Neural-network predictions for materials that may not exist:

Crystal  Symmetry  Functional  ħω_p,min [eV]
Pd3Ca2Au2  P-1  ML-r2SCAN  3.7
ScPd2Zn9  R-3m  ML-r2SCAN  3.1
U5Co2Ir10Ru3  P4/mmm  ML-r2SCAN  2.5
TaAl2Fe6Co13  P4/nmm  ML-r2SCAN  3.7
La4Ni2Ir3Rh3  R-3m  ML-r2SCAN  2.2
Ca5LaBi4Te11  Pc  ML-r²SCAN+rVV10  0.5
GdHgCd2  Cmcm  ML-r2SCAN  3.5
ZnPt5  Cm  ML-r2SCAN  3.6
BaSiIn2Sn  I4mm  ML-r2SCAN  2.1
Y3Cu3P4  R-3m  ML-r2SCAN  1.2
Ga4Si2SnSb  P-62m  ML-r2SCAN  3.3
Y2RhAuS4  Amm2  ML-r2SCAN  0.5
GdScSiGeAs2  Pnma  ML-r2SCAN  1.5
CaScY2Se4  P2/m  ML-r²SCAN+rVV10  4.2
Ag8AsP3Te4  R-3m  ML-r²SCAN+rVV10  2.6
Re7Sn3C2  Cmmm  ML-r2SCAN  2.5